Predictions of a model fitted to DFT:

Sc$_5$Si$_3$ in contact with N-terminated diamond(001) was studied in ML-r²SCAN, where its interfacial energy per unit area (γ$_{int}$) equals 1.4 J m⁻².